Estimates for ideal, clean interfaces

crystal	method	W_sep [J m-2]
cubic ZrRu(110) on a cubic Pb(111) substrate	ML-estimated r²SCAN+rVV10	2.3
hexagonal Ti2GaN(0001) on a cubic LuS(100) substrate	ML-estimated r²SCAN+rVV10	2.3